Task: estimate the ML-HSE06 hybrid DFT result for Sm2Si2O7 in #14 (remark: 4f levels left out).
Answer: predicted band gap 6.64 eV

Task: estimate the ML-r2SCAN meta-GGA result for Al2O3 with a crystalline Mo3TiN4 metal gate, with 4.5 O/nm² at the interface (remark: a learned potential made the glass).
Answer: unrelaxed work of separation 3.23 J/m²

Task: estimate the ML model of the study of adsorption in HSE06 (starting from r2SCAN's structures) result for the (0 1 0) facet of ZnK2SiSe2S2 in #31.
Answer: adsorption energy of H by HSE06 1.75 eV

Task: estimate the ML-r2SCAN+rVV10 result for Bi2CuP in #139.
Answer: formation energy 0.19 eV per atom

Task: estimate the ML-r2SCAN with hybrid band edges result for GaAs covered by Ti0.8Y0.2O1.9 (remark: a learned potential made the glass; this method failed a lab check).
Answer: electron barrier 0.78 eV

Q: What does ML-r2SCAN+rVV10 give for BiLaOS2 in #7?
A: The predicted band gap is 1.54 eV.

Q: What does ML-r2SCAN with HSE06 band edges give for InAlAs2(001) covered by α-FeSi2 (remark: this method failed a lab check)?
A: The electron barrier is 0.60 eV.

Task: estimate the ML-r2SCAN+rVV10 result for amorphous Sr oxynitride with 74% N (remark: a learned potential made the glass).
Answer: density 3.95 g/cm³

Task: estimate the ML-r2SCAN+U result for Y11GeW12O48 in #1.
Answer: shear modulus 66 GPa

Task: estimate the ML-r2SCAN+rVV10 result for a-Sc0.69Al0.31O0.863N0.425 (remark: a learned potential made the glass).
Answer: density 3.62 g/cm³

Q: What does ML-r2SCAN meta-GGA give for Hf8Tb4Ge3C6Se3 in #156?
A: The shear modulus is 97 GPa.

Task: estimate the ML-r2SCAN+rVV10 result for 1L PtS2 contacted by TaN(110).
Answer: unrelaxed work of separation 4.00 J/m²